Machine-learning estimates, not calculations

InP (F-43m), Pt migration by the interstitial mechanism, zinc-blende, charge 0 by estimated DFT-r2SCAN -> migration barrier 0.74 eV
zinc-blende BAs, vacancy-mediated Y diffusion on the B sublattice, charge state -3 by estimated DFT-r2SCAN -> migration barrier 3.85 eV
4H-SiC, vacancy-mediated S diffusion on the C sublattice, charge state +1 by surrogate DFT-HSE06 -> migration barrier 3.93 eV
GaN, vacancy-mediated Mo diffusion on the Ga sublattice, charge state 0 by estimated DFT-r2SCAN -> migration barrier 2.91 eV
GaP (F-43m), Hf migration by the interstitial mechanism, zinc-blende, charge +1 by ML-DFT-HSE06 -> migration barrier 1.88 eV
zircon-type HfSiO₄, Asᵢ migration, charge state +5 by ML-estimated DFT-r2SCAN -> migration barrier 1.49 eV
bixbyite Y₂O₃, Tiᵢ migration, charge state 0 by surrogate DFT-r2SCAN -> migration barrier 1.62 eV
GaSb, Snᵢ migration, charge state 0 by ML-estimated DFT-r2SCAN -> migration barrier 0.77 eV
Ga2O3 (C2/m), Al migration by the interstitial mechanism, β-phase, charge +1 by ML-estimated DFT-r2SCAN -> migration barrier 1.38 eV
fluorite-type CaF₂, Brᵢ migration, charge state -1 by ML-estimated DFT-r2SCAN -> migration barrier 0.91 eV
AlAs, Snᵢ migration, charge state 0 by ML-estimated DFT-r2SCAN -> migration barrier 1.02 eV
La2O3 (P-3m1), C migration by the interstitial mechanism, hexagonal, charge 0 by ML-predicted DFT-r2SCAN -> migration barrier 1.52 eV